* TmAgGeTe3 (P3m1): ML-r2SCAN+rVV10 energy of formation -0.66 eV per atom
* NiVF6 (R-3): ML-hybrid DFT (HSE06) electronic permittivity 2.64
* YSe on 6H-SiC (0001): ML-r2SCAN with HSE06 band edges (remark: this method failed a lab check) electron barrier 0.96 eV
* K9Sr4CaIn3Cl22 (Immm): ML-r2SCAN+rVV10 hole mass 3.02 m_e